Machine-learning estimates, not calculations

## zincblende ZnTe (space group #216), migration of the Hf interstitial, q = +2
estimated HSE06 hybrid DFT results
migration barrier: 1.29 eV

## α-BeO, Li_Be–Ti_Be
ML-HSE06 hybrid DFT results
binding energy (positive if they attract) (Li_Be(-1) + Ti_Be(+2) → Li_Be–Ti_Be(+1)): 1.36 eV

## 4H-SiC (space group P63mc), B on Si's site next to interstitial Fe
ML-predicted HSE06 hybrid DFT results
remark: shallow levels aren't counted
transition level below conduction band (0/-1): 0.14 eV

## wurtzite AlN (space group #186), C_N–Ni_Al
ML-HSE06 hybrid DFT results
binding energy (positive if they attract) (between neutral defects): 1.25 eV

## monoclinic HfO2 (space group #14), Al_Hf–O_i
ML-HSE06 hybrid DFT results
remark: shallow levels aren't counted
transition level above valence band (+2/+1): 0.38 eV

## wurtzite ZnO, O vacancy adjacent to the vanadium interstitial
ML-HSE06 hybrid DFT results
remark: shallow levels aren't counted
transition level above valence band (+5/+3): 0.42 eV

## zincblende GaAs (space group #216), migration of the vanadium interstitial, q = +3
ML-predicted HSE06 hybrid DFT results
migration barrier: 1.47 eV

## Hf1 O4 Zr1 (space group #7), In_Zr–V_O, an ordered alloy
ML-HSE06 hybrid DFT results
binding energy (positive if they attract) (In_Zr(-1) + v_O(+2) → In_Zr–v_O(+1)): 0.87 eV

## hexagonal La2O3 (space group #164), C_O–C_O
ML-HSE06 hybrid DFT results
remark: shallow levels aren't counted
transition level above valence band (-2/-4): 4.7 eV

## Hf1 O4 Si1 (space group #141), Fe_Si–Y_Hf
ML-HSE06 hybrid DFT results
binding energy (positive if they attract) (between neutral defects): 1.38 eV

## bixbyite In2O3 (space group Ia-3), Se on O's site next to Zn on In's site
surrogate HSE06 hybrid DFT results
remark: shallow levels aren't counted
transition level above valence band (+1/-1): 1.89 eV

## zinc-blende ZnS (space group F-43m), Mo on Zn's site next to interstitial Cl
estimated HSE06 hybrid DFT results
remark: shallow levels aren't counted
transition level above valence band (+2/+1): 0.07 eV